# Estimates from a network trained on simulations for real and hypothetical materials

At the ML-r2SCAN+rVV10 level, amorphous Si74C10N16 (ρ = 2.216 g/cm³) (remark: a learned potential made the glass) shows a ΔEf of 0.04 eV/atom.

At the ML-r2SCAN+rVV10 level, amorphous Hf72Zr28 oxynitride with 49% N (remark: a learned potential made the glass) shows a ΔEf of -2.70 eV/atom.

According to ML-r2SCAN+rVV10, amorphous La57Ba35Sc8 oxide (remark: a learned potential made the glass) has a ΔEf of -3.41 eV/atom.

According to ML-r2SCAN+rVV10, amorphous In14Sb28Se58 (remark: a learned potential made the glass) has a ΔEf of -0.31 eV/atom.

According to ML-r2SCAN+rVV10, amorphous Al54In46 oxide (remark: a learned potential made the glass) has a ΔEf of -2.54 eV/atom.

According to ML-r2SCAN+rVV10, amorphous Al21Te25Se54 (remark: a learned potential made the glass) has a ΔEf of -0.37 eV/atom.

According to ML-r2SCAN meta-GGA, amorphous W52Te48 (remark: a learned potential made the glass) has a ΔEf of 0.18 eV/atom.

According to ML-r2SCAN+rVV10, amorphous Si43Ta34Sr23 oxide (remark: a learned potential made the glass) has a ΔEf of -3.10 eV/atom.

According to ML-r2SCAN+rVV10, amorphous 40Sc2O3·20La2O3·40HfO2 (remark: a learned potential made the glass) has a ΔEf of -3.77 eV/atom.

At the ML-r2SCAN meta-GGA level, amorphous Fe79W13Mo8 (remark: a learned potential made the glass) shows a ΔEf of 0.26 eV/atom.

At the ML-r2SCAN+rVV10 level, amorphous Hf23Se77 (remark: a learned potential made the glass) shows a ΔEf of -0.93 eV/atom.

At the ML-r2SCAN+rVV10 level, amorphous As36Bi27Ta20Ga17 oxide (remark: a learned potential made the glass) shows a ΔEf of -1.92 eV/atom.

According to ML-r2SCAN+rVV10, amorphous La94Ca6 oxide (remark: a learned potential made the glass) has a ΔEf of -3.61 eV/atom.

According to ML-r2SCAN+rVV10, amorphous 29.9Y2O3·50.6SiO2·19.5CaO (remark: a learned potential made the glass) has a ΔEf of -3.48 eV/atom.

At the ML-r2SCAN+rVV10 level, amorphous 49.4TiO2·35.6ZrO2·10.3Y2O3·4.6Lu2O3 (remark: a learned potential made the glass) shows a ΔEf of -3.59 eV/atom.

According to ML-r2SCAN meta-GGA, amorphous Zr70Sb18B12 (remark: a learned potential made the glass) has a ΔEf of -0.40 eV/atom.